These calculated values have been blurred a little, so none is exact

We ran approximate HSE06 on He_int in charge state 0 in TiO2 (space group I41/amd) (anatase) and found that its kinetic barrier to long-range diffusion (in all three dimensions) is 0 eV.
When vanadium migration by the interstitial mechanism in Si2N2O (space group Cmc21) (orthorhombic, charge +2, unpaired electrons: 3) is calculated with approximate DFT (r2SCAN), the energy barrier for migration along [0 0 1] is 0.82 eV.
When the +1 state of interstitially diffusing In in α-Al2O3 is calculated with approximate r2SCAN, the migration barrier (along [0 0 1]) is 1.41 eV.
When Ge_i, q = +4 in wurtzite AlN is calculated with approximate r2SCAN (remark: In r2SCAN a form with the displaced host atom further from the guest, or the host further rearranged, lies up to 0.5 eV below the lowest compact form), the long-range migration barrier (within the (0 0 1) plane) is 2.55 eV.
We ran approximate r2SCAN on the Ge_Pt-V_Pt pair in fcc Pt and found that its migration barrier (in all three dimensions) is 0.88 eV.
We ran approximate r2SCAN on the +5 state of Sb_i in crystalline InGaZnO4, with Ga and Zn ordered in rows (remark: In r2SCAN a form with the displaced host atom further from the guest, or the host further rearranged, lies up to 0.8 eV below the lowest compact form; The lowest form's or the saddle's largest moves, in the smaller cell and then in HSE06, add up to over 0.8 Å, so HSE06's value is less sure) and found that its diffusion barrier (along [0 1 0]) is 2.16 eV.
When the interstitial Mg atom, q = +2 in polar orthorhombic HfO2 is calculated with approximate HSE06, the migration energy (along [0 0 1]) is 2.29 eV.
We ran approximate r2SCAN on S atom at an interstitial site in the -2 charge state in wurtzite BeO and found that its rate-limiting migration barrier (in all three dimensions) is 3.47 eV.
We ran approximate HSE06 on migration of interstitial nickel in La2O3 (space group P-3m1) (hexagonal, charge +2, unpaired electrons: 2) (remark: The lowest form's or the saddle's largest moves, in the smaller cell and then in HSE06, add up to over 0.8 Å, so HSE06's value is less sure) and found that its activation energy for migration (within the (0 0 1) plane) is 0.6 eV.
When Cu in interstitial configuration in the +1 charge state in litharge-type SnO is calculated with approximate HSE06, the long-range migration barrier (within the (0 0 1) plane) is 0.99 eV.
We ran approximate r2SCAN on hafnium migration by the interstitial mechanism in YOF (space group R-3m) (rhombohedral, charge +4) (remark: r2SCAN's barrier changed by +0.34 eV from the smaller supercell to the larger, so it may not be converged in the cell's size; In r2SCAN the search met a form with two or more host atoms on other elements' sites, 3.1 eV under the path's top; The lowest form's or the saddle's largest moves, in the smaller cell and then in HSE06, add up to over 0.8 Å, so HSE06's value is less sure) and found that its rate-limiting migration barrier (within the (0 0 1) plane) is 3.49 eV.
We ran approximate r2SCAN on the +2 state of the S interstitial in 4H-SiC (unpaired electrons: 2) (remark: The search reached its limit of time before it had tried every likely hop, so a lower path is likelier than usual; In r2SCAN, with 0 unpaired electrons, a form that isn't compact lies up to 1.0 eV below the one that the barrier counts from; In r2SCAN, in the spin of this record, a form with the displaced host atom further from the guest, or the host further rearranged, lies up to 0.4 eV below the lowest compact form; If the spin changes on the way, to 0 unpaired electrons, the barrier in r2SCAN could be as low as 2.37 eV; If the spin changes on the way, to 0 unpaired electrons, the barrier in HSE06 could be as low as 2.30 eV) and found that its migration barrier (within the (0 0 1) plane) is 2.85 eV.
We ran approximate r2SCAN on N migration by the interstitial mechanism in ZnS (space group F-43m) (zinc-blende, charge -1) and found that its hopping barrier for long-range diffusion (in all three dimensions) is 1.25 eV.
We ran approximate r2SCAN on the Ag interstitial carrying total charge +2 in SnO2 (space group P42/mnm) (rutile, unpaired electrons: 1) and found that its diffusion barrier (along [0 0 1]) is 0.62 eV.
When Ge on interstitial sites in the +2 charge state in silicon is calculated with approximate r2SCAN (remark: In r2SCAN, at the highest saddle, a mostly empty level lies below the host's valence edge, so the defect may not quite hold this charge there), the migration energy (in all three dimensions) is 1.46 eV.
We ran approximate HSE06 on S_int with charge +2 in YF3 (space group Pnma) (orthorhombic) and found that its migration barrier (along [0 1 0]) is 0.97 eV.
When Ga in interstitial configuration in charge state +3 in zircon, ZrSiO4 is calculated with approximate r2SCAN, the migration barrier (along [0 0 1]) is 0.29 eV.
We ran approximate r2SCAN on Au on interstitial sites, q = +1 in ZnSe (space group F-43m) (zinc-blende) and found that its migration barrier (in all three dimensions) is 0.32 eV.
When Cu_Zn + V_Zn complex with charge -2 in ZnTe (zinc-blende, unpaired electrons: 1) is calculated with approximate r2SCAN (remark: At the lowest form or the saddle a carrier is only weakly bound, and spreads over much of the supercell), the migration barrier (in all three dimensions) is 0.9 eV.